A fitted model's guesses for known or invented materials:

[ML-r2SCAN+rVV10 with HSE06 band edges] Y2BiScS6 (space group Ibca), vacancy on the Sc sublattice, at the defect's most favorable μ limit (remark: further charges may be stable): formation energy for E_F in the middle of the band gap = 1.52 eV
[ML-r2SCAN+rVV10] film of tetragonal Sn(110) on hexagonal BaAgP(10-12), fit 3 (remark: this method failed a lab check): work of separation W_sep = 1.17 J/m^2
[ML-r2SCANh] Mg4In5Ga3 (space group P-43m): formation energy = -0.04 eV per atom
[ML-r²SCAN] Pt2Ga2Al (space group P-3m1), single Ga ↔ Al site swap, charge: 0: site-exchange energy for two neighboring atoms = 0.47 eV
[ML-r²SCAN] Ag3Bi3TiSe8 (space group R-3m): ε_elec from r2SCAN = 19.4
[ML-HSE] TiPoO4(010) surface (space group Pnc2), from the bulk band edges: ionisation energy = 7.54 eV
[ML-r²SCAN] Ca2Fe2CP2 (space group C2/m), (001) surface: E_vac − E_F = 2.61 eV
[ML-r²SCAN] Ba2Ac2La2MnPtO10 (space group P-1): shear modulus of elasticity = 45.0 GPa
[ML-HSE06 + SOC] AlAs1−xSbx (x = 0.4375)/GaAs1−xPx (x = 0.375) heterojunction, (001) orientation, at the in-plane lattice constant of GaAs (remark: this method failed a lab check): electron barrier from AlAs0.5625Sb0.4375 into GaAs0.625P0.375 = 0.18 eV
[ML-r²SCAN] RbHg2F5(131) surface (space group Cmcm), from the bulk band edges: ionisation energy = 6.87 eV
[ML-r2SCAN+rVV10 with HSE06 band edges] silicon disulfide (space group Ibam), P at the Si position (remark: further charges may be stable): (0/1−) charge transition level above the VBM = 2.40 eV
[ML-r²SCAN] Pd9Cu2Te (space group P4/mmm): K_0 = 168 GPa
[ML-r²SCAN] amorphous (SiO2)0.936(Sc2O3)0.064 (remark: a learned potential made the glass): predicted E_g (with band tails) = 4.73 eV
[ML-HSEsol] CsRb2LuPo3 (space group C2/m): formation energy = -1.15 eV per atom
[ML-r2SCAN+rVV10 with HSE06 band edges] tetragonal Pb2ZrTiO6(100) [perovskite (110)] on a cubic Cu3TaS4(100) substrate, fit 2: hole barrier from Pb2ZrTiO6 into Cu3TaS4 = -0.60 eV
[ML-r²SCAN] Al43Zr33Si24 glass (at.%) (remark: a learned potential made the glass; the modulus is about 15% above a fully relaxed glass's): E-modulus = 131 GPa
[ML-r2SCAN+rVV10] magnesium thiochromite(001) surface (space group C2/m): ionisation energy = 5.80 eV
[ML-r2SCAN+rVV10] amorphous Y21Se66Te13 (remark: a learned potential made the glass): E-modulus = 28.0 GPa
[ML-r²SCAN] Cr2HfCoPd3 (space group Cmcm): predicted band gap = 0.00 eV
[ML-r2SCAN with HSE06 band edges] calcium orthogermanate (space group Pnma), Na at the Ca position, at the defect's most favorable μ limit (remark: further charges may be stable): formation energy for E_F in the middle of the band gap = 0.38 eV
[an ML model of the study of a defect (r2SCAN, against HSE06's band edges)] CaGa4S7 (space group Pmn21), P at the S position (remark: further charges may be stable): defect formation energy at mid-gap under the most favorable growth conditions = 0.94 eV
[an ML model of a dielectric-dependent hybrid + SOC] β-Al0.25In0.25Ga1.5O3/β-(InxGa1−x)2O3 (x = 0.125) heterojunction, (−201) orientation, at the in-plane lattice constant of β-Al1.25Ga0.75O3 (remark: this method failed a lab check): hole barrier from β-Al0.25In0.25Ga1.5O3 into β-In0.25Ga1.75O3 = -0.01 eV
[ML-HSE] RbP2IO8 (space group C2/m): ε_∞ = 3.01
[ML-r²SCAN] FrTl2GeS4 (space group P-1), (2-21) surface: ionisation energy = 4.69 eV
[ML-r2SCAN+rVV10] film of fergusonite PrNbO4(110) on trigonal CaMg2As2(0001) (remark: this method failed a lab check): work of separation W_sep = 1.15 J/m^2
[ML-r2SCAN+U] Cs4Fe2O5(10-1) surface (space group C2/c), from the bulk band edges: ionisation energy = 2.87 eV
[ML-r2SCAN+rVV10] NiSi2(111) contact to ML MoSi2N4: unrelaxed W_sep = 0.31 J/m^2
[ML-r²SCAN] rhodium diselenide (space group Pa-3), neutral vacancy on the Rh sublattice, Rh-rich: defect formation energy = 0.79 eV
[ML-r2SCAN+rVV10] Ba2AlSbS5 (space group Pnma) (remark: without LO-TO splitting): highest phonon wavenumber at q = 0 (without LO–TO splitting) = 489 cm-1
[ML-r²SCAN] Ho2ZnSi3 (space group Fddd): formation energy = -0.69 eV per atom
[ML-r2SCAN+rVV10] amorphous Ta47Bi45Ge8 oxide (remark: a learned potential made the glass): E_form = -2.32 eV per atom
[ML-HSE] V23SiBi7O48(001) surface (space group C2/m), from the bulk band edges: ionisation energy = 4.86 eV